Within ML-r²SCAN+rVV10, the YPO4(110) (I41/amd)/RbErS2(0001) (R-3m) interface, lattice match 2 (remark: this method failed a lab check) is found to have a work of separation of 0.14 J/m². the BaO2(001) (I4/mmm)/YSi2(001) (I41/amd) interface was studied in ML-r²SCAN+rVV10 (remark: this method failed a lab check), where its work of separation equals 3.11 J/m². Within ML-r²SCAN+rVV10, the La2BiO2(103) (I4/mmm)/Sr4P2O(001) (I4/mmm) interface, lattice match 4 (remark: this method failed a lab check) is found to have a work of separation of 0.88 J/m². Within ML-r²SCAN+rVV10, the MoSi2(001) (I4/mmm)/Li3AuO(110) (Pm-3m) interface, lattice match 2 (remark: this method failed a lab check) is found to have a work of separation of 1.68 J/m². the Pd4S(100) (P-421c)/Al4C3(0001) (R-3m) interface was studied in ML-r²SCAN+rVV10 (remark: this method failed a lab check), where its work of separation equals 2.25 J/m². the Ti2AlN(0001) (P63/mmc)/Hf3AlN(001) (Cmcm) interface, lattice match 2 was studied in ML-r²SCAN+rVV10 (remark: this method failed a lab check), where its work of separation equals 3.95 J/m². Within ML-r²SCAN+rVV10, the Cd(10-11) (P63/mmc)/TlAgTe(100) (Pnma) interface (remark: this method failed a lab check) is found to have a work of separation of 0.63 J/m². the ZnGa2S4(100) (I-4)/Ba4As2O(001) (I4/mmm) interface was studied in ML-r²SCAN+rVV10 (remark: this method failed a lab check), where its work of separation equals 0.64 J/m².